Estimates, from a fitted model

Columns: ML-estimated highest phonon frequency [cm⁻¹]; ML-estimated energy of formation [eV per atom]; ML-estimated bulk modulus [GPa]; ML-estimated θ_D [K]
NaFePHO<sub>5</sub>: 2181 -2.06 78 519
TiHgS<sub>3</sub>: 400 -0.93 44 218
TlZn(PSe<sub>3</sub>)<sub>2</sub>: 477 -0.34 25 161
Ba3LiMn4P5: 363 -0.97 52 311
Ba<sub>2</sub>Al<sub>2</sub>As<sub>2</sub>O: 607 -1.54 51 256
TiCrAg<sub>6</sub>O<sub>8</sub>: 792 -1.13 90 253
Sr<sub>2</sub>Ga<sub>6</sub>Se<sub>2</sub>S<sub>9</sub>: 408 -1.28 45 274
YGa<sub>3</sub>(TlO<sub>3</sub>)<sub>4</sub>: 687 -1.69 170 359
LuKRb2F6 (Fm-3m): 459 -3.56 35 255
PtRb2Cl4: 326 -1.58 13 148
Mn<sub>2</sub>Nd<sub>2</sub>O<sub>7</sub>: 677 -2.88 180 521
RbZnCO<sub>3</sub>F: 1469 -2.07 58 344